# Surrogate-model predictions for materials that may not exist (not first-principles results)

ScAl3N4(010) [wurtzite (11-20)]/BaZrN2(001) interface by ML-r2SCAN+rVV10 with HSE06 band edges => valence offset (film less substrate) -0.66 eV
hexagonal MoS2(0001)/SiB3(100) interface, coincidence cell 2 by ML-r2SCAN+rVV10 with HSE06 band edges => valence offset (film less substrate) 0.75 eV
CaO(100)/AgGaS2(103) interface by ML-r2SCAN+rVV10 with HSE06 band edges => valence offset (film less substrate) -0.57 eV
NaRhO2(0001)/TiO2(110) [P42/mnm] interface by ML-r2SCAN+rVV10 with HSE06 band edges => valence offset (film less substrate) 1.89 eV
Si2N2O(100)/Cu3NbS4(110) interface, coincidence cell 2 by ML-r2SCAN+rVV10 with HSE06 band edges => valence offset (film less substrate) -1.85 eV
P42/nmc HgI2(001) on C2/c Nb2O5(001) by ML-r2SCAN+rVV10 with HSE06 band edges => valence offset (film less substrate) 2.42 eV
GaAs(110)/AlInP2(112) [zincblende (110)] interface by ML-r2SCAN+rVV10 with HSE06 band edges => valence offset (film less substrate) 0.70 eV
Fm-3m MgSe(100) on F-43m AlSb(110) by ML-r2SCAN+rVV10 with HSE06 band edges => valence offset (film less substrate) -1.62 eV
P-3m1 MgBe2N2(10-11) on Cmcm BaZnOS(110) by ML-r2SCAN+rVV10 with HSE06 band edges => valence offset (film less substrate) 0.05 eV
c-BN(100)/cubic CdSe(110) interface, coincidence cell 3 by ML-r2SCAN+rVV10 with HSE06 band edges => valence offset (film less substrate) -0.65 eV
Ba2SnO4(001)/Pb3O4(110) interface by ML-r2SCAN+rVV10 with HSE06 band edges => valence offset (film less substrate) -0.35 eV
Ag2SiS3(001)/KMgF3(100) interface by ML-r2SCAN+rVV10 with HSE06 band edges => valence offset (film less substrate) 3.57 eV